Rough figures, taken from calculations and perturbed at random

Crystal  Case  Theory  Migration barrier (within the (1 0 0) plane) [eV]
HfO2  interstitially diffusing N, q = +3, monoclinic  approximate r2SCAN  2.04